| crystal | functional | remark | result |
|---|---|---|---|
| β-(AlxIn1−x)2O3 (x = 0.75)/β-(AlxGa1−x)2O3 (x = 0.375) interface (substrate: β-Al0.5Ga1.5O3(001)) | an ML model of a dielectric-dependent hybrid with spin–orbit coupling | this method failed a lab check | barrier height for electrons going from β-Al1.5In0.5O3 to β-Al0.75Ga1.25O3 -0.12 eV |
| KxNa1−xTaO3 (x = 0.5)/LaAlxSc1−xO3 (x = 0.5) interface (substrate: PrScO3(001)) | an ML model of a dielectric-dependent hybrid with spin–orbit coupling | this method failed a lab check | barrier height for electrons going from K0.5Na0.5TaO3 to LaAl0.5Sc0.5O3 2.48 eV |
| SrHfxGe1−xO3 (x = 0.5)/LaGaO3 interface (substrate: CaZr0.5Ge0.5O3(001)) | an ML model of a dielectric-dependent hybrid with spin–orbit coupling | this method failed a lab check | barrier height for electrons going from SrHf0.5Ge0.5O3 to LaGaO3 -0.94 eV |
| β-In0.25Ga1.75O3/β-Al0.5In0.5GaO3 on β-Ga2O3(010) | an ML model of a dielectric-dependent hybrid with spin–orbit coupling | this method failed a lab check | barrier height for electrons going from β-In0.25Ga1.75O3 to β-Al0.5In0.5GaO3 0.12 eV |
| KNbO3/KTaxNb1−xO3 (x = 0.75) interface (substrate: LaInO3(001)) | an ML model of a dielectric-dependent hybrid with spin–orbit coupling | this method failed a lab check | barrier height for electrons going from KNbO3 to KTa0.75Nb0.25O3 0.39 eV |
| β-AlxIn1−xGaO3 (x = 0.75)/β-AlxIn1−xGaO3 (x = 0.5) interface (substrate: β-Ga2O3(−201)) | an ML model of a dielectric-dependent hybrid with spin–orbit coupling | this method failed a lab check | barrier height for electrons going from β-Al0.75In0.25GaO3 to β-Al0.5In0.5GaO3 -0.42 eV |
| β-AlGaO3/β-AlxIn1−xGaO3 (x = 0.75) interface (substrate: β-Al0.25Ga1.75O3(−201)) | an ML model of a dielectric-dependent hybrid with spin–orbit coupling | this method failed a lab check | barrier height for electrons going from β-AlGaO3 to β-Al0.75In0.25GaO3 -0.33 eV |
| PbTiO3/KNb0.75Sb0.25O3 on LaScO3(001) | an ML model of a dielectric-dependent hybrid with spin–orbit coupling | this method failed a lab check | barrier height for electrons going from PbTiO3 to KNb0.75Sb0.25O3 -0.34 eV |
| SrSn0.25Ti0.75O3/SrSnO3 on BaTiO3(001) | an ML model of a dielectric-dependent hybrid with spin–orbit coupling | this method failed a lab check | barrier height for electrons going from SrSn0.25Ti0.75O3 to SrSnO3 0.02 eV |
| β-(InxGa1−x)2O3 (x = 0.25)/β-AlInxGa1−xO3 (x = 0.25) interface (substrate: β-Al0.25Ga1.75O3(010)) | an ML model of a dielectric-dependent hybrid with spin–orbit coupling | this method failed a lab check | barrier height for electrons going from β-In0.5Ga1.5O3 to β-AlIn0.25Ga0.75O3 1.16 eV |
| β-Al0.5In0.25Ga1.25O3/β-AlGaO3 interface (substrate: β-Al0.75Ga1.25O3(010)) | an ML model of a dielectric-dependent hybrid with spin–orbit coupling | this method failed a lab check | barrier height for electrons going from β-Al0.5In0.25Ga1.25O3 to β-AlGaO3 0.95 eV |
| β-(AlxGa1−x)2O3 (x = 0.375)/β-(AlxGa1−x)2O3 (x = 0.625) interface (substrate: β-AlGaO3(−201)) | an ML model of a dielectric-dependent hybrid with spin–orbit coupling | this method failed a lab check | barrier height for electrons going from β-Al0.75Ga1.25O3 to β-Al1.25Ga0.75O3 0.48 eV |